Formula	Symmetry	System	Method	Remark	Result
Rb2TeS4	C2/m, no. 12	(110) face	ML-r2SCAN+rVV10	-	ionization potential 3.7 eV
Mg3Fe2AgO8	Cmmm, no. 65	-	ML-r2SCAN+U	-	hole mass 2.2 m_e
Pt(001) on MgB-ended MgB2(10−14) (aluminium diboride structure)	-	-	ML-r2SCAN+rVV10	this method failed a lab check	work of separation 4.2 J/m²
PbCdO3	Pnma, no. 62	temperature: 300	ML-DFT-r2SCAN	-	mean lattice thermal conductivity with one isotope of each element at 300 K by the Boltzmann equation in r2SCAN 2.9 W/(m K)
LiAlO2	P41212	-	ML-DFT-r2SCAN	-	electronic permittivity by r2SCAN 2.6
EuBi2O4Cl	P4/mmm, no. 123	missing O atom (V_O), at the allowed chemical potentials that minimize its formation energy	ML-r2SCAN with HSE06 band edges	further charges may be stable	formation energy with Fermi level in mid gap -0.1 eV
ErLuBiBrO4	P1, no. 1	(001) face, from the bulk band edges	ML-DFT-r2SCAN	4f levels left out	ionization potential 6.5 eV
Ti28SnAu28C23	P4/mmm, no. 123	(101) face	ML-DFT-PBEsol	-	work function 4.4 eV
KAg3H4S4	I4/m, no. 87	-	ML-r2SCAN+rVV10	-	mean electron mass 0.4 electron masses
Y4Mg3Mn7Al6	I-4m2, no. 119	-	ML-DFT-r2SCAN	-	plasma frequency 1.7 eV
SnRuF4	I41/a, no. 88	(112) face	ML-DFT-r2SCAN	-	ionization potential 5.1 eV
LiBaScSe3	Cmcm	-	ML-DFT-r2SCAN	-	hole mass 0.6 m_e
ScGaAs2O8	P21/c	-	ML-r2SCAN+U	-	bulk modulus 128 GPa
RbSr2TaO5	Immm, no. 71	-	ML-DFT-HSE06	-	predicted band gap 5.0 eV
CuGa5Se8	P-42m, no. 111	-	ML-DFT-r2SCAN	-	mean lattice thermal conductivity with one isotope of each element at 300 K by the Boltzmann equation in r2SCAN 7 W/(m K)
Sc2TaGe2	P4/mbm, no. 127	Ta and Sc on each other's sites, charge: 0	ML-DFT-r2SCAN	-	energy to exchange two nearby atoms 1.1 eV
V3Fe3Sn4	Cm, no. 8	-	ML-DFT-r2SCAN	-	bulk modulus 89 GPa
TiS2/ML α-In2Se3 (tetrahedral In down)	-	-	ML-r2SCAN+rVV10 with HSE06 band edges	this method failed a lab check	electron barrier 1.4 eV
Rb5Eu2Sc3O10	Cmcm, no. 63	(512) face	ML-r2SCAN+rVV10	-	surface energy 0.8 J/m²
cubic CeO2(110) on D019 Ti3Al(10-10)	-	-	ML-r2SCAN+rVV10	this method failed a lab check	work of separation 3.7 J/m²
Zn(0001)/K-terminated KMgF3(001) (cubic perovskite structure)	-	-	ML-r2SCAN+rVV10	this method failed a lab check	work of separation 0.3 J/m²
V3MnRh4	P4/mmm	(110) surface	ML-DFT-r2SCAN	-	work function 4.4 eV
trigonal SrMg2Sb2(0001) on orthorhombic SiSe2(010)	-	-	ML-r2SCAN+rVV10	this method failed a lab check	work of separation 0.3 J/m²
Mg4ZnS5	R-3m	-	ML-r2SCAN, quasi-harmonic to first order	-	mean linear thermal expansion at 300 K by r2SCAN 17 10⁻⁶/K